Approximate values from a learned model for known or invented materials

| compound | space group | theory | imaginary part of the relative permittivity at 633 nm |
|---|---|---|---|
| Mg2Cu3Ga | Pmm2 | ML-r²SCAN | 18 |
| PtMgTa₆ | Pm3̄ | ML-r²SCAN | 33 |
| PdV₆Sb | Pm3̄ | ML-r²SCAN | 33 |
| Cu₃La₄Si₃I | P6̄m2 | ML-r²SCAN | 14 |
| GaIr₃Mo₂ | P4/mmm | ML-r²SCAN | 36 |
| Pd₂Fe₂La₃Si₄ | Immm | ML-r²SCAN | 15 |
| Si₃Ni₄Bi₈Rh | Pmm2 | ML-r²SCAN | 29 |
| Cd₂AuAg | Fm3̄m | ML-r²SCAN | 14 |
| Cu₃Ni₂Fe₃ | P2/m | ML-r²SCAN | 21 |
| SrAu2ZnSn | I-4m2 | ML-r²SCAN | 21 |
| Ca2Ag2Si | C2/c | ML-r²SCAN | 20 |
| Sr2CaCo4Ga3 | Imm2 | ML-r²SCAN | 17 |
| Sr₂Ge₃Sn | P6₃/mmc | ML-r²SCAN | 19 |
| Ni₃Sc₂Ca | P4/mmm | ML-r²SCAN | 9 |
| Mg₄Ge | I4/mmm | ML-r²SCAN | 26 |
| RhCuNi₂ | P4/mmm | ML-r²SCAN | 23 |
| Ga₂AgLa₃ | P4/mmm | ML-r²SCAN | 22 |
| Ca2RhPt3Ga4 | R-3 | ML-r²SCAN | 18 |
| PtPdGe2 | Pmn21 | ML-r²SCAN | 22 |
| Pd₁₅Y₄Sb | P4/mmm | ML-r²SCAN | 19 |
| BaZnAl2 | R3m | ML-r²SCAN | 17 |
| In₃Zn₂Mg | C2/m | ML-r²SCAN | 24 |
| Al₂NbTa₁₂Si | Pm | ML-r²SCAN | 25 |
| CaBCu | Imma | ML-r²SCAN | 12 |
| Mg2AgIr3 | Fmmm | ML-r²SCAN | 24 |
| InZnTi₄C₂ | P6̄m2 | ML-r²SCAN | 15 |
| Ga₃RuAu₃Ge₂ | P6̄2m | ML-r²SCAN | 27 |
| Fe₆Mo₂B | Fm3̄m | ML-r²SCAN | 32 |
| BaGe₄As₂ | C2/m | ML-r²SCAN+rVV10 | 12 |
| Pt₃Ga₄In₂Sr₆ | P4/mmm | ML-r²SCAN+rVV10 | 17 |
| Ta2CoCu | F-43m | ML-r²SCAN | 25 |
| AgGa₂Se | Cmcm | ML-r²SCAN | 21 |